These calculated values have been blurred a little, so none is exact.

Based on approximate HSE06+SOC, the electron SBH shift for a-Ti$_{0.50}$Si$_{0.50}$/Si (contact sample 1, dopant: As_Si, plane 2, site 1, NN: 4 Si) is estimated at -0.14 eV.
The approximate r2SCAN (Ansatz, unrelaxed, k points: 4) value of the electron SBH shift for a-Co$_{0.50}$Si$_{0.50}$/Si (contact sample 1, dopant: P_Si, plane 5, site 1, NN: 4 Si) is about -0.73 eV.
For Se replacing Si in atomic layer 3 of the interface between amorphous Ti$_{0.50}$(Si,Ge)0.50 and Si$_{0.5}$Ge$_{0.5}$ (site 1, coordinated to 2 Ge and 2 Si, wide sample 4), approximate r2SCAN (VASP, relaxed) gives the electron SBH shift as -0.1 eV.
The approximate HSE06+SOC electron SBH shift for P for Si in plane 2 (site 3, with 1 Ti, 3 Ge and 1 Si as neighbours) at a contact of amorphous Ti0.33(Si,Ge)0.67 on Si0.5Ge0.5, sample 4 is about -0.23 eV.
Approximate r2SCAN (VASP, relaxed, force limit: 0.01) electron SBH shift for a-Ti$_{0.50}$Si$_{0.50}$/Si (contact sample 23, dopant: Ga_Si, plane 2, site 1, NN: 4 Si): about 0.23 eV.
We consider a-Mo$_{0.33}$Si$_{0.67}$/Si (contact sample 2, dopant: Sb_Si, plane 2, site 4, NN: 4 Si), for which the approximate r2SCAN (Ansatz, unrelaxed, k points: 2, spin orbit: False) electron SBH shift is about -0.49 eV.
At the approximate r2SCAN (VASP, unrelaxed, k points: 4, spin orbit: False) level, the electron SBH shift for P for Si in plane 5 (site 1, with 4 Si as neighbours) at a contact of amorphous Hf0.50Si0.50 on Si, sample 2 is -0.57 eV.
For Se for Si in plane 1 (site 3, with 6 Ti and 2 Si as neighbours) at a contact of amorphous Ti0.50Si0.50 on Si, sample 11, the approximate HSE06 (Ansatz, unrelaxed) electron SBH shift is -0.20 eV.
For reference, the approximate r2SCAN (VASP, relaxed, k points: 4) electron SBH shift for a-Ti$_{0.50}$Si$_{0.50}$/Si (contact sample 5, dopant: B_Si, plane 5, site 1, NN: 4 Si) is about 0.87 eV.
